{"compound": "orthorhombic KPO₃ (potassium metaphosphate)", "space_group": "Pbcm", "system": "(031) facet, from the bulk band edges", "method": "ML-DFT-HSE06", "valence band maximum below the vacuum level [eV]": 8.2}